# Values estimated by a neural network for real and hypothetical materials

Mg6Ge2NF in I-42m; ML-r²SCAN+rVV10; formation enthalpy: -0.9 eV/atom
CoO6Pb2Te in #148; ML-r²SCAN+U; static dielectric constant: 40
indium aluminum phosphide InAlP2 in #115, substitutional holmium impurity at the aluminum site, in the growth regime where the defect forms most readily; ML-r²SCAN+rVV10 with HSE06 band edges (remark: further charges may be stable); E_form (E_F at midgap): 1.8 eV
monolayer GeSe on Au(110); ML-r²SCAN+rVV10; rigid work of separation: 1.1 J/m^2
CaHMgO3(10-10) surface in #166, from the bulk band edges; ML-r2SCAN meta-GGA; E_vac − E_VBM: 4.9 eV
O9Sr3Te2 in #194; ML-HSE06 hybrid DFT; electronic dielectric constant: 3.2
C13H6F5N(10-1) surface in #2; ML-r²SCAN+rVV10; surface formation energy: 0.1 J/m^2
Be2Br9CsRbTl in #31; ML-r²SCAN+rVV10; formation enthalpy: -1.3 eV/atom
Au6PtGe2 in P-42m; ML-r2SCAN meta-GGA; G: 17 GPa
MgVO2 in Pmmn; ML-r²SCAN+U; G: 119 GPa
rhenium in tantalum at 650 K; ML-r2SCAN meta-GGA; grain-boundary segregation free energy ΔG_seg: -0.1 eV
monolayer arsenene on Pt3Sn(111); ML-r²SCAN+rVV10 with HSE06 band edges (remark: this method failed a lab check); electron injection barrier: 0.7 eV